| Formula | Symmetry | System | Method | Result |
|---|---|---|---|---|
| C₂₂H₃₂N₁₂O₁₀Mg | P1̄ | - | ML-r²SCAN+rVV10 | effective hole mass 12.8 mₑ |
| RbYO₂ | P6₃/mmc | - | ML-r²SCAN+rVV10 | effective hole mass 2.81 mₑ |
| Zn4In2HgS8 | P1 | carriers: both | ML-HSE06 with spin-orbit coupling where it matters, averaged at 300 K, over all directions | HSE06 mean hole effective mass mh* 0.99 mₑ |
| RbErSeS | R3m | - | ML-r²SCAN+rVV10 | effective hole mass 0.78 mₑ |